Crystal & Theory & Remark & Ideal work of separation [J/m2] \\
\hline
tetragonal Cu$_2$CdSnS$_4$(001) grown on tetragonal Ca$_4$As$_2$O(001) & ML-r²SCAN+rVV10 & this method failed a lab check & 1.04 \\
cubic Ca$_3$SnO(110) grown on tetragonal IrO$_2$(110) & ML-r²SCAN+rVV10 & this method failed a lab check & 2.68 \\
Pnma LaYO3(110) on P-3m1 Cs2PtC2(10-10) & ML-r²SCAN+rVV10 & this method failed a lab check & 0.59 \\
cubic BaO(100) grown on tetragonal K$_2$UO$_4$(001) & ML-r²SCAN+rVV10 & this method failed a lab check & 0.73 \\
cubic KCl(100) grown on hexagonal ScB$_2$(10$\bar{1}$1) & ML-r²SCAN+rVV10 & this method failed a lab check & 0.45 \\
Fm-3m Al(100) on I4mm Pb2ZrTiO6(110) [perovskite (100)] & ML-r²SCAN+rVV10 & this method failed a lab check & 1.35 \\
cubic Ag(100) grown on tetragonal CuAu(001) & ML-r²SCAN+rVV10 & this method failed a lab check & 2.71 \\
tetragonal CoSn$_2$(100) grown on cubic GaN(111)A & ML-r²SCAN+rVV10 & this method failed a lab check & 2.13 \\
orthorhombic NiSi(011) grown on trigonal SrMg$_2$N$_2$(0001) & ML-r²SCAN+rVV10 & this method failed a lab check & 1.99 \\
cubic CdS(110) grown on tetragonal CuInS$_2$(101) & ML-r²SCAN+rVV10 & this method failed a lab check & 0.72 \\
monoclinic Ni$_3$Sn$_4$(001) grown on cubic ZrC(100) & ML-r²SCAN+rVV10 & this method failed a lab check & 1.97 \\
orthorhombic CuSbS$_2$(001) grown on tetragonal BaTiO$_3$(100) & ML-r²SCAN+rVV10 & this method failed a lab check & 0.63 \\